Estimates for ideal, clean interfaces

{"formula": "PtCoO2 (0001)/Co2Si (101)", "xc": "ML-predicted r²SCAN+rVV10", "work of separation (WoS) [J/m2]": 5.61}
{"formula": "hexagonal BN (0001)/RbLuO2 (0001)", "xc": "ML-predicted r²SCAN+rVV10", "work of separation (WoS) [J/m2]": 0.24}
{"formula": "ScAlN2 (110) [wurtzite (10-10)]/RbSmSe2 (10-11)", "xc": "ML-predicted r²SCAN+rVV10", "work of separation (WoS) [J/m2]": 0.82}
{"formula": "F-43m CuI(111)B on P63/mmc YSF(0001)", "xc": "ML-predicted r²SCAN+rVV10", "work of separation (WoS) [J/m2]": 0.38}
{"formula": "TaC (100)/PdHg (101)", "xc": "ML-predicted r²SCAN+rVV10", "work of separation (WoS) [J/m2]": 2.01}
{"formula": "tetragonal ZrO2 (100)/NaLuS2 (10-14)", "xc": "ML-predicted r²SCAN+rVV10", "work of separation (WoS) [J/m2]": 0.85}
{"formula": "NaI (110)/V2MoO8 (010)", "xc": "ML-predicted r²SCAN+rVV10", "work of separation (WoS) [J/m2]": 0.44}
{"formula": "RuAl (100)/Ag (111)", "xc": "ML-predicted r²SCAN+rVV10", "work of separation (WoS) [J/m2]": 2.99}
{"formula": "ZrOS (100)/SrO2 (001)", "xc": "ML-predicted r²SCAN+rVV10", "work of separation (WoS) [J/m2]": 1.27}
{"formula": "Nb3Sn (100)/Ta (110)", "xc": "ML-predicted r²SCAN+rVV10", "work of separation (WoS) [J/m2]": 4.17}
{"formula": "P213 PdGa(100) on Pm-3m TlCl(110)", "xc": "ML-predicted r²SCAN+rVV10", "remark": "this method failed a lab check: work of separation", "work of separation (WoS) [J/m2]": 0.64}
{"formula": "MnBi (10-10)/Ir3Ge7 (100)", "xc": "ML-predicted r²SCAN+rVV10", "work of separation (WoS) [J/m2]": 1.45}
{"formula": "HfTe2 (0001)/SmSI (0001)", "xc": "ML-predicted r²SCAN+rVV10", "remark": "this method failed a lab check: work of separation", "work of separation (WoS) [J/m2]": 0.18}
{"formula": "YFeO3 (110)/WS2 (0001)", "xc": "ML-predicted r²SCAN+rVV10", "work of separation (WoS) [J/m2]": 0.36}
{"formula": "NiAs (10-11)/Cr (100)", "xc": "ML-predicted r²SCAN+rVV10", "work of separation (WoS) [J/m2]": 3.46}
{"formula": "Rh (111)/MnTiO3 (0001)", "xc": "ML-predicted r²SCAN+rVV10", "remark": "this method failed a lab check: work of separation", "work of separation (WoS) [J/m2]": 1.37}
{"formula": "P-6m2 TaN(10-10) on I-42d CuAlTe2(001)", "xc": "ML-predicted r²SCAN+rVV10", "remark": "this method failed a lab check: work of separation", "work of separation (WoS) [J/m2]": 0.38}
{"formula": "SnTe (110)/YAlO3 (001)", "xc": "ML-predicted r²SCAN+rVV10", "work of separation (WoS) [J/m2]": 0.56}
{"formula": "Sn(100) on BaO(110) (rock salt structure)", "xc": "ML-predicted r²SCAN+rVV10", "remark": "this method failed a lab check: a work of adhesion's change between two substrates", "interfacial cleavage energy [J/m2]": 1.02}
{"formula": "Ni3Ge (111)/Rh (100)", "xc": "ML-predicted r²SCAN+rVV10", "work of separation (WoS) [J/m2]": 4.43}
{"formula": "P42/ncm AuBr(001) on P-4m2 InGaP2(112) [zincblende (110)]", "xc": "ML-predicted r²SCAN+rVV10", "work of separation (WoS) [J/m2]": 0.24}
{"formula": "R-3m RbTmO2(0001) on C2/c Lu2SiO5(10-1)", "xc": "ML-predicted r²SCAN+rVV10", "work of separation (WoS) [J/m2]": 0.4}
{"formula": "NiB (111)/YPd3 (100)", "xc": "ML-predicted r²SCAN+rVV10", "work of separation (WoS) [J/m2]": 3.52}
{"formula": "BaSe (100)/Ca4P2O (001)", "xc": "ML-predicted r²SCAN+rVV10", "work of separation (WoS) [J/m2]": 1.13}
{"formula": "Ta2B (211)/SnS2 (0001)", "xc": "ML-predicted r²SCAN+rVV10", "remark": "this method failed a lab check: work of separation", "work of separation (WoS) [J/m2]": 3.16}
{"formula": "TiN (100)/V8N (100)", "xc": "ML-predicted r²SCAN+rVV10", "work of separation (WoS) [J/m2]": 3.6}
{"formula": "ScRh3 (100)/PtSn2 (111)", "xc": "ML-predicted r²SCAN+rVV10", "work of separation (WoS) [J/m2]": 2.85}
{"formula": "Pm-3m CuAu3(111) on P6/mmm NdGa2(0001)", "xc": "ML-predicted r²SCAN+rVV10", "work of separation (WoS) [J/m2]": 2.7}
{"formula": "In (001)/Pd7Se4 (110)", "xc": "ML-predicted r²SCAN+rVV10", "work of separation (WoS) [J/m2]": 2.15}
{"formula": "MgTe (10-10)/ZnP2 (001)", "xc": "ML-predicted r²SCAN+rVV10", "work of separation (WoS) [J/m2]": 0.5}
{"formula": "Cmcm CrB(010) on P-3m1 Li2CeP2(0001)", "xc": "ML-predicted r²SCAN+rVV10", "remark": "this method failed a lab check: work of separation", "work of separation (WoS) [J/m2]": 2.13}
{"formula": "NaHF2 (01-12)/BAs (110)", "xc": "ML-predicted r²SCAN+rVV10", "work of separation (WoS) [J/m2]": 0.73}